Surrogate-model predictions

## Pb(111)/rock salt-structured LiCl(110)
ML-estimated r²SCAN+rVV10 results
remark: this method failed a lab check: a work of adhesion's change between two substrates
work of separation: 0.27 J/m²

## Si(100) (Fd-3m) covered by BaNb7O9(001) (P4/mmm)
ML-estimated r²SCAN+rVV10 results
remark: this method failed a lab check: work of separation
work of separation: 1.13 J/m²